Ta$_{2}$TiSn (Ama2) by ML-r²SCAN => elastic constant C$_{12}$ 119 GPa